Predictions of a model fitted to DFT:

compound  space group  case  method  DFT-RPBE adsorption energy E_ads of O [eV]
MnAl  P4/mmm  (101)-oriented surface  ML-RPBE  -0.91